Output of a DFT surrogate.

When CaNiSn2 (100) [Cmcm] is calculated with ML-DFT (r2SCAN), the electron work function is 3.9 eV.
When BaInPbH [P3m1] is calculated with ML-hybrid DFT (HSE06), the estimated energy band gap is 0.4 eV.
We ran ML-DFT (r2SCAN) on TcIn2 [P6222] and found that its rigidity modulus is 53 GPa.
We ran ML-DFT (r2SCAN) on Rh2ScGa (101) [I4/mmm] and found that its electron work function is 3.6 eV.
We ran ML-DFT (r2SCAN) on Ba2PSbS6 [R-3] (remark: without LO-TO splitting) and found that its highest phonon wavenumber at q = 0 (without LO–TO splitting) is 486 1/cm.
We ran ML-r²SCAN+rVV10 on Ba3Sc10Ge4Te22 [C2] (at 300 K) and found that its lattice thermal conductivity κ_l in the absence of isotopic disorder is 0.6 W/(m·K).
We ran ML-DFT (r2SCAN) on LaAl3Ge2 (10-10) [P63/mmc] and found that its specific surface energy is 0.7 J/m^2.
We ran an ML model of a dielectric-dependent hybrid+SOC on the NaNbO3–Pb0.5Sr0.5TiO3 heterointerface on a (001) Ba0.5Ca0.5HfO3 substrate (remark: this method failed a lab check) and found that its conduction band offset E_c(Sr0.5Pb0.5TiO3) − E_c(NaNbO3) is 0.3 eV.
When ZnSi2BiO5F3 [P42/m] is calculated with ML-DFT (r2SCAN), the static relative permittivity is 10.
When Hg and Sr on each other's sites in SrHgS2 [R3m] (charge: 0) is calculated with ML-DFT (r2SCAN), the formation energy of a pair of neighbouring anti-site defects is 1.0 eV.
When the (0001) surface of AlRhIrO6 [P-31c] is calculated with ML-DFT (r2SCAN), the specific surface energy is 1.2 J/m^2.
We ran ML-DFT (r2SCAN) on MgZn2S3 (110) [Cmc21] (from the bulk band edges) and found that its ionization energy is 6.5 eV.